Properties predicted by machine learning for real and hypothetical materials (not calculations).

When Y2ZnPtO6 [R-3] is calculated with ML-r2SCAN+U, the effective mass of electrons in the (001) plane is 2.1 m_0. When Ni₂Ca₂FrF₉ [R3m] is calculated with ML-r2SCAN+U, the effective mass of electrons in the (001) plane is 8 m_0. We ran ML-r2SCAN+rVV10 on PoSe₂O₈ [P-3m1] and found that its effective mass of electrons in the (001) plane is 0.5 m_0. We ran ML-r2SCAN+U on GaGeSeO₆ [P4₂nm] and found that its effective mass of electrons in the (001) plane is 0.9 m_0. When CdCu₂SiS₄ [I-42m] is calculated with ML-r²SCAN, the effective mass of electrons in the (001) plane is 0.22 m_0. When CsNdOS [P6₃/mcm] is calculated with ML-r²SCAN, the effective mass of electrons in the (001) plane is 0.6 m_0. We ran ML-r²SCAN on Ca₂Ge₇O₁₆ [P-4b2] and found that its effective mass of electrons in the (001) plane is 0.4 m_0. When SnCdTl₂Te₄ [I-42m] is calculated with ML-r2SCAN+rVV10, the effective mass of electrons in the (001) plane is 0.4 m_0. We ran ML-r²SCAN on CoCu₂SiS₄ [I-42m] and found that its effective mass of electrons in the (001) plane is 5 m_0. When Ca₃YP₃ [P6₃/mmc] is calculated with ML-r²SCAN, the effective mass of electrons in the (001) plane is 1.0 m_0. We ran ML-r2SCAN+rVV10 on TcTl₂Cl₆ [R-3] and found that its effective mass of electrons in the (001) plane is 2.5 m_0. When VRhAlO₆ [P4₂nm] is calculated with ML-r2SCAN+U, the effective mass of electrons in the (001) plane is 3 m_0. When AlO [P63/mmc] is calculated with ML-r2SCAN+rVV10, the effective mass of electrons in the (001) plane is 0.6 m_0. When PbSr₂TeO₆ [I4/m] is calculated with ML-r²SCAN, the effective mass of electrons in the (001) plane is 0.5 m_0. When YF3 [P-3c1] is calculated with ML-r²SCAN, the effective mass of electrons in the (001) plane is 12 m_0. We ran ML-r²SCAN on TcIn₃K₃O₈ [R-3m] and found that its effective mass of electrons in the (001) plane is 0.5 m_0. We ran ML-r²SCAN on Zn₂GeCN₄ [P-62m] and found that its effective mass of electrons in the (001) plane is 0.4 m_0. We ran ML-r2SCAN+U on AlLaSeO₆ [P312] and found that its effective mass of electrons in the (001) plane is 0.7 m_0. We ran ML-r2SCAN+rVV10 on Ag₄Mn₄K₄Te₇Se [P3m1] and found that its effective mass of electrons in the (001) plane is 0.8 m_0. We ran ML-r²SCAN on La2Ti2O5Se2 [I4/mmm] and found that its effective mass of electrons in the (001) plane is 0.6 m_0. We ran ML-r²SCAN on TlRbS₂ [I4/mcm] and found that its effective mass of electrons in the (001) plane is 0.4 m_0. We ran ML-r²SCAN on W₆RuCa₆Ba₃O₂₉ [R-3] and found that its effective mass of electrons in the (001) plane is 12 m_0. We ran ML-r²SCAN on TaRa₃N₃Cl₂ [P6₃cm] and found that its effective mass of electrons in the (001) plane is 0.7 m_0. We ran ML-r2SCAN+rVV10 on Ge2H6Se [P43212] and found that its effective mass of electrons in the (001) plane is 0.7 m_0. We ran ML-r2SCAN+U on NiV₆Mn₁₁O₂₆ [R32] and found that its effective mass of electrons in the (001) plane is 10 m_0. When calcium selenogallate [R-3m] is calculated with ML-r2SCAN+rVV10, the effective mass of electrons in the (001) plane is 0.13 m_0. We ran ML-r²SCAN on Ag₆V₂Nb₆BaO₂₄ [R3c] and found that its effective mass of electrons in the (001) plane is 4 m_0. We ran ML-r2SCAN+rVV10 on In₄HBr₅ [P6₃] and found that its effective mass of electrons in the (001) plane is 0.9 m_0. We ran ML-r²SCAN on ZrH₂S [R3m] and found that its effective mass of electrons in the (001) plane is 0.5 m_0. We ran ML-r2SCAN+U on TlScB₂O₆ [R-3] and found that its effective mass of electrons in the (001) plane is 0.7 m_0. When W₄SrS₁₁ [P-6m2] is calculated with ML-r2SCAN+rVV10, the effective mass of electrons in the (001) plane is 2.0 m_0.